# Estimates from a network trained on simulations for possibly hypothetical materials

[ML-r2SCAN+rVV10] TiN(001) on GaPO₄(01−12) (berlinite structure) (remark: this method failed a lab check): contact angle = 109 degrees